Estimated by a model fitted to DFT

Calculations on fluorine interstitial migration in rock salt CTi [Fm3̄m] with surrogate r2SCAN yield a migration barrier of 2.89 eV.

With ML-predicted r2SCAN, we obtain for Mn migration by the interstitial mechanism in SiC [P63mc] (4H, charge -1) a migration barrier of 2.44 eV.

Calculations on Hf migration by the interstitial mechanism in LiTaO3 [R3c] (rhombohedral, charge +2) with ML-predicted HSE06 yield a migration barrier of 2.28 eV.

With ML-HSE06, we obtain for hafnium interstitial migration in bixbyite O₃Sc₂ [Ia3̄] (q = +2) a migration barrier of 2.21 eV.

With ML-HSE06, we obtain for tellurium interstitial migration in polar orthorhombic HfO₂ [Pca2₁] (q = +2) a migration barrier of 1.59 eV.

With estimated r2SCAN, we obtain for migration of the Se_P–V_P pair in zinc blende GaP [F4̄3m] (q = +2) a migration barrier of 2.74 eV.

Calculations on nitrogen interstitial migration in hcp Co [P6₃/mmc] with estimated r2SCAN yield a migration barrier of 1.2 eV.

With ML-estimated r2SCAN, we obtain for migration of the La_Y–V_Y pair in rhombohedral FOY [R3̄m] (q = -3) a migration barrier of 3.08 eV.

Calculations on nitrogen interstitial migration in fluorite-type CaF₂ [Fm3̄m] (q = +3) with surrogate r2SCAN yield a migration barrier of 1.03 eV.

Calculations on tellurium interstitial migration in wurtzite GaN [P6₃mc] (q = 0) with ML-HSE06 yield a migration barrier of 1.22 eV.

With ML-estimated HSE06, we obtain for ruthenium interstitial migration in zinc blende BN [F4̄3m] (q = 0) a migration barrier of 1.41 eV.

With ML-estimated r2SCAN, we obtain for titanium interstitial migration in wurtzite OZn [P6₃mc] (q = +3) a migration barrier of 1.15 eV.

Calculations on migration of the Al_Si–V_Si pair in fluorite-type NiSi₂ [Fm3̄m] with ML-estimated r2SCAN yield a migration barrier of 1.75 eV.

Calculations on migration of the O_C–V_C pair in diamond-cubic C [Fd3̄m] (q = 0) with ML-estimated r2SCAN yield a migration barrier of 6.32 eV.

With ML-predicted HSE06, we obtain for chromium interstitial migration in rutile O₂Sn [P4₂/mnm] (q = +2) a migration barrier of 0.94 eV.

With ML-estimated r2SCAN, we obtain for Cd migration by the vacancy mechanism in Al2O3 [C2/m] (θ-phase, on Al's site, paired with a vacancy of Al, charge -4) a migration barrier of 2.4 eV.